Machine-learning estimates, not calculations

monoclinic hafnium(IV) oxide (P2_1/c, #14), substitutional tin on the hafnium site neighboring an interstitial hydrogen atom
functional: surrogate HSE06
remark: shallow levels aren't counted
(-/3-) CTL above the VBM: 4.81 eV